Crystal, Symmetry, Case, Functional, Phonon thermal conductivity of the isotopically pure crystal [W/mK]
orthorhombic HfSr₆O₈, "Imma, No. 74", temp. 300 K, ML-r2SCAN, 4.8